Estimated by a model fitted to DFT

Within ML-HSE06, the O_Zn-Zn_i pair in wurtzite ZnO is found to have a binding energy at E_F = the conduction band's bottom of 4.55 eV.
C on Hf's site next to Sn on Si's site in HfSiO4 (I41/amd) was studied in ML-HSE06, where its binding energy when E_F lies at the conduction band's bottom equals -0.44 eV.
A complex of one N atom in an interstitial position and B on the Si sublattice at nearest-neighbour separation in β-Si3N4 was studied in ML-estimated HSE06 (remark: shallow levels aren't counted), where its thermodynamic +2/+1 level above the valence band equals 0.42 eV.
Within estimated HSE06, B on Si's site next to Zn on Si's site in 4H-SiC (remark: shallow levels aren't counted) is found to have a thermodynamic -1/-2 level above the valence band of 1 eV.
Within ML-HSE06, a complex of a vacancy left by a missing Hf atom and the Li-on-Hf substitution at nearest-neighbour separation in monoclinic HfO2 (remark: shallow levels aren't counted) is found to have a transition level below conduction band (-4/-5) of 3.13 eV.
An interstitial H atom immediately neighbouring the Sn_Mg substitutional defect in periclase (MgO) was studied in estimated HSE06 (remark: shallow levels aren't counted), where its ε(+3/+1) referenced to the valence band edge equals 3.42 eV.
Within surrogate HSE06, the first-neighbour pair formed by a single Cu atom replacing Zr and one As atom in place of a host O atom in HfZrO4 (Pc) (an ordered alloy) is found to have a binding energy for As_O(+5) + Cu_Zr(-1) → As_O–Cu_Zr(+4) of 4.08 eV.
Within ML-estimated HSE06, a complex of the C interstitial and the Hf-on-Al substitution at nearest-neighbour separation in wurtzite AlN (P63mc) is found to have a neutral complex dissociation energy of 2.93 eV.
Within surrogate HSE06, one Mn atom in place of a host La atom adjacent to the Ni interstitial in rhombohedral LaAlO3 (R-3c) (remark: shallow levels aren't counted) is found to have a ε(+5/+4) above the valence band maximum of 0.03 eV.
Within ML-HSE06, the Cl_i-F_i complex in Si2N2O (Cmc21) (remark: shallow levels aren't counted) is found to have an energy of the -2/-4 transition above the valence band top of 6.53 eV.
Within surrogate HSE06, a complex of nitrogen on the oxygen site and a W_Zr substitution in baddeleyite (ZrO2) (remark: shallow levels aren't counted) is found to have a ε(+4/+1) above the valence band maximum of 1.24 eV.
Sn substituting for Al in the first coordination shell of N occupying one O site in corundum (Al2O3) was studied in surrogate HSE06 (remark: shallow levels aren't counted), where its ε(0/-2) measured down from the conduction band edge equals 1.47 eV.